# Output of a DFT surrogate for real and hypothetical materials

When scandium substituting for lithium in anticotunnite Li2O (at the allowed chemical potentials that minimize its formation energy) is calculated with ML-r²SCAN with HSE06 band edges (remark: further charges may be stable), the formation energy ΔEf with the Fermi level at the center of the bandgap is 1.40 eV. When barium substituting for lanthanum in Ta3LaO9 (Pnma) (at the allowed chemical potentials that minimize its formation energy) is calculated with ML-r²SCAN with HSE06 band edges (remark: further charges may be stable), the formation energy ΔEf with the Fermi level at the center of the bandgap is 0.49 eV. When a barium interstitial in ReBa2LiN4 (P21/m) (at the allowed chemical potentials that minimize its formation energy) is calculated with ML-r²SCAN with HSE06 band edges (remark: further charges may be stable), the formation energy ΔEf with the Fermi level at the center of the bandgap is 1.58 eV. We ran an ML model of the study of a defect (r²SCAN, against HSE06's band edges) on interstitial H in AlHf2NbO8 (P2) (remark: further charges may be stable) and found that its ΔEf of the defect at midgap under optimal growth conditions for its formation is -0.02 eV. When zirconium substituting for scandium in ScAgSe2 (P-3m1) (at the allowed chemical potentials that minimize its formation energy) is calculated with ML-r²SCAN with HSE06 band edges (remark: further charges may be stable), the formation energy ΔEf with the Fermi level at the center of the bandgap is 0.54 eV. We ran ML-r²SCAN with HSE06 band edges on terbium on the indium site in TbSc3In4SiAu6O17 (Cc) (at the allowed chemical potentials that minimize its formation energy) (remark: further charges may be stable) and found that its formation energy ΔEf with the Fermi level at the center of the bandgap is 0.27 eV. When an arsenic interstitial in As2S3 (Pnma) (at the allowed chemical potentials that minimize its formation energy) is calculated with ML-r²SCAN+rVV10 with HSE06 band edges (remark: further charges may be stable), the formation energy ΔEf with the Fermi level at the center of the bandgap is 1.04 eV. We ran an ML model of the study of a defect (r²SCAN+rVV10, against HSE06's band edges) on Te on I's site in Cs2HfI6 (Fm-3m) (remark: further charges may be stable) and found that its ΔEf of the defect at midgap under optimal growth conditions for its formation is 1.13 eV. We ran ML-r²SCAN with HSE06 band edges on Al on In's site in Al4In6O15 (R3) (in the growth that favours it most) (remark: further charges may be stable) and found that its formation energy ΔEf with the Fermi level at the center of the bandgap is 0.46 eV. When vanadium substituting for platinum in Ti2PtBa4O10 (Cmce) (at the allowed chemical potentials that minimize its formation energy) is calculated with ML-r²SCAN with HSE06 band edges (remark: further charges may be stable), the formation energy ΔEf with the Fermi level at the center of the bandgap is 0.96 eV. When molybdenum substituting for silver in AgBaP3O9 (P212121) (at the allowed chemical potentials that minimize its formation energy) is calculated with ML-r²SCAN with HSE06 band edges (remark: further charges may be stable), the formation energy ΔEf with the Fermi level at the center of the bandgap is 3.76 eV. We ran ML-r²SCAN with HSE06 band edges on a silicon monovacancy in Ga6LiSi (R-3m) (at the allowed chemical potentials that minimize its formation energy) (remark: further charges may be stable) and found that its formation energy ΔEf with the Fermi level at the center of the bandgap is 1.27 eV. We ran ML-r²SCAN+rVV10 with HSE06 band edges on silver substituting for aluminum in AlSr3As3 (Cmce) (at the allowed chemical potentials that minimize its formation energy) (remark: further charges may be stable) and found that its formation energy ΔEf with the Fermi level at the center of the bandgap is 0.89 eV. We ran an ML model of the study of a defect (r²SCAN, against HSE06's band edges) on Rh on Ti's site in Sr3Ti2O7 (I4/mmm) (remark: further charges may be stable) and found that its ΔEf of the defect at midgap under optimal growth conditions for its formation is -0.13 eV. When interstitial hydrogen in Cu2B2SeS3 (C2) (at the allowed chemical potentials that minimize its formation energy) is calculated with ML-r²SCAN with HSE06 band edges (remark: further charges may be stable), the formation energy ΔEf with the Fermi level at the center of the bandgap is 1.79 eV. When Br on O's site in CrTiTaO6 (Cmm2) (in the growth that favours it most) is calculated with ML-r²SCAN with HSE06 band edges (remark: further charges may be stable), the formation energy ΔEf with the Fermi level at the center of the bandgap is 2.06 eV. We ran ML-r²SCAN with HSE06 band edges on a niobium interstitial in NbLuO4 (I41/a) (at the allowed chemical potentials that minimize its formation energy) (remark: further charges may be stable) and found that its formation energy ΔEf with the Fermi level at the center of the bandgap is 0.49 eV. When silicon substituting for aluminum in AlY3N4 (Pm) is calculated with an ML model of the study of a defect (r²SCAN, against HSE06's band edges) (remark: further charges may be stable), the ΔEf of the defect at midgap under optimal growth conditions for its formation is -0.38 eV. When Cu on Mg's site in MgCd2S3 (Cc) (in the growth that favours it most) is calculated with ML-r²SCAN+rVV10 with HSE06 band edges (remark: further charges may be stable), the formation energy ΔEf with the Fermi level at the center of the bandgap is 0.52 eV. When nitrogen substituting for oxygen in W2La2O9 (P21/c) is calculated with an ML model of the study of a defect (r²SCAN, against HSE06's band edges) (remark: further charges may be stable), the ΔEf of the defect at midgap under optimal growth conditions for its formation is 2.03 eV. When interstitial hydrogen in B4SnO8 (C2/m) is calculated with an ML model of the study of a defect (r²SCAN, against HSE06's band edges, with one trapped carrier's self-interaction removed) (remark: further charges may be stable), the ΔEf of the defect at midgap under optimal growth conditions for its formation is 0.71 eV. We ran ML-r²SCAN+rVV10 with HSE06 band edges on fluorine substituting for selenium in Cd2SeS (P-4m2) (at the allowed chemical potentials that minimize its formation energy) (remark: further charges may be stable) and found that its formation energy ΔEf with the Fermi level at the center of the bandgap is 0.56 eV. We ran ML-r²SCAN with HSE06 band edges on a sodium monovacancy in ZnNaAs (P4/nmm) (at the allowed chemical potentials that minimize its formation energy) (remark: further charges may be stable) and found that its formation energy ΔEf with the Fermi level at the center of the bandgap is -0.08 eV. We ran ML-r²SCAN+rVV10 with HSE06 band edges on chromium substituting for arsenic in Ag3AsSe4 (Pmn21) (at the allowed chemical potentials that minimize its formation energy) (remark: further charges may be stable) and found that its formation energy ΔEf with the Fermi level at the center of the bandgap is 1.26 eV.